## Tl2Ca(CO3)2 (space group R3)
ML-r2SCAN results
mean lattice thermal conductivity with one isotope of each element at 300 K by the Boltzmann equation in r2SCAN: 0.7 W/(m K)

## CsFe2Se3 (space group Cmcm), temp. 300 K
ML-r2SCAN+rVV10 results
isotopically pure lattice thermal conductivity: 1.3 W/(m K)

## CrS3 (space group P-1)
ML-r2SCAN+rVV10 results
mean lattice thermal conductivity with one isotope of each element at 300 K by the Boltzmann equation in r2SCAN: 16 W/(m K)

## CuAlSnS4 (space group Imma), temp. 300 K
ML-r2SCAN+rVV10 results
isotopically pure lattice thermal conductivity: 7 W/(m K)